Surrogate-model predictions

ML-hybrid DFT (HSE06) predicts that the complex formed by Ti at a substitutional site and a Na interstitial in silicon (Si) has an E_b (positive = bound) for neutral defects of 0.18 eV.
ML-predicted hybrid DFT (HSE06) gives the complex formed by a Li interstitial and a Ni interstitial in ceria (CeO2) in No. 225 (remark: shallow levels aren't counted) a (4+/3+) CTL below the CBM of 2.8 eV.
surrogate hybrid DFT (HSE06) predicts that the complex formed by a P substitutional on O and a Zn vacancy in zinc oxide (ZnO) has an E_b (positive = bound) for (P_O–V_Zn)³⁺ formed from P_O³⁺ + V_Zn⁰ of 6 eV.
ML-predicted hybrid DFT (HSE06) gives the complex formed by a Se substitutional on As and a Si substitutional on Ga in gallium arsenide (GaAs) (remark: shallow levels aren't counted) a (2+/0) CTL above the VBM of 1.11 eV.
ML-DFT (r2SCAN) gives Co_i diffusion in cadmium telluride (CdTe) (singly positive) a migration barrier of 0.48 eV.
surrogate hybrid DFT (HSE06) gives the complex formed by a Si substitutional on N and a Zr substitutional on Al in aluminum nitride (AlN) an E_b (positive = bound) for (Si_N–Zr_Al)²⁺ formed from Si_N⁺ + Zr_Al⁺ of -0.17 eV.
ML-estimated hybrid DFT (HSE06) predicts that the complex formed by a Mo substitutional on Hf and a Ta substitutional on Hf in ferroelectric orthorhombic hafnium oxide (remark: shallow levels aren't counted) has a (7-/8-) CTL below the CBM of 0.16 eV.
surrogate hybrid DFT (HSE06) gives the complex formed by a Li substitutional on B and a Mn interstitial in boron nitride (BN) in No. 216 (remark: shallow levels aren't counted) an acceptor ionization energy (0/-) of 3.52 eV.
ML-hybrid DFT (HSE06) gives Al on Ti's site next to Se on O's site in anatase TiO2 in I41/amd an E_b (positive = bound) for neutral defects of 1.38 eV.
ML-predicted hybrid DFT (HSE06) predicts that the complex formed by a B substitutional on Ge and a vanadium substitutional on Si in zinc blende SiGe (alloy in an ordered configuration) has an E_b (positive = bound) for Fermi level in the middle of the gap of 0.07 eV.
estimated hybrid DFT (HSE06) predicts that Pd_i diffusion in monoclinic zirconia in No. 14 (net charge +4) has a migration barrier of 3.24 eV.
estimated hybrid DFT (HSE06) predicts that In_i diffusion in tetragonal tin monoxide in No. 129 (singly positive) has a migration barrier of 0.79 eV.
surrogate hybrid DFT (HSE06) predicts that the complex formed by a C substitutional on O and a La vacancy in rhombohedral lanthanum aluminate (remark: shallow levels aren't counted) has a (4-/5-) CTL above the VBM of 4.03 eV.
ML-predicted hybrid DFT (HSE06) gives B migration by the vacancy mechanism in ZnTe in F-43m (zinc-blende, on Zn's site, paired with a vacancy of Zn, charge -1) a migration barrier of 1.9 eV.
ML-estimated hybrid DFT (HSE06) gives the complex formed by a Cr interstitial and a Na interstitial in α-calcium fluoride (remark: shallow levels aren't counted) an acceptor ionization energy (0/-) of 9.43 eV.
estimated hybrid DFT (HSE06) predicts that the complex formed by a Ta substitutional on Sc and a Sc interstitial in C-type scandium oxide has an E_b (positive = bound) for (Ta_Sc–Sc_i)⁺ formed from Ta_Sc⁰ + Sc_i⁺ of 1.38 eV.
ML-predicted hybrid DFT (HSE06) predicts that Ge on Ga's site next to interstitial O in wurtzite GaN in P63mc has an E_b (positive = bound) for (Ge_Ga–O_i)⁺ formed from Ge_Ga⁺ + O_i⁰ of 0.06 eV.
estimated hybrid DFT (HSE06) predicts that the complex formed by a Na substitutional on Si and Si on the Hf site in zircon-type hafnium silicate (remark: shallow levels aren't counted) has a (+/0) CTL above the VBM of 1.22 eV.
ML-predicted hybrid DFT (HSE06) predicts that the complex formed by a Ca substitutional on Zr and an In substitutional on Hf in HZO (HfZrO4) in No. 7 (alloy in an ordered configuration) (remark: shallow levels aren't counted) has an acceptor ionization energy (0/-) of 0.89 eV.
ML-predicted hybrid DFT (HSE06) gives the complex formed by a K interstitial and a Li interstitial in quartz (silica) in No. 154 (remark: shallow levels aren't counted) a (2+/0) CTL above the VBM of 5.03 eV.
ML-estimated hybrid DFT (HSE06) gives the complex formed by a Cl substitutional on O and a Re substitutional on Ga in monoclinic gallium oxide (remark: shallow levels aren't counted) a (3+/2+) CTL above the VBM of 2 eV.
ML-estimated hybrid DFT (HSE06) gives the complex formed by a Na substitutional on Al and a W substitutional on Al in θ-alumina an E_b (positive = bound) for Fermi level in the middle of the gap of 1.59 eV.
ML-estimated hybrid DFT (HSE06) predicts that Ag on Ti's site next to Be on Ti's site in tetragonal SrTiO3 in I4/mcm has an E_b (positive = bound) for (Ag_Ti–Be_Ti)⁻ formed from Ag_Ti⁻ + Be_Ti⁰ of 0.82 eV.
ML-predicted DFT (r2SCAN) predicts that Ta_i diffusion in rutile tin dioxide in No. 136 (net charge +4) has a migration barrier of 1.26 eV.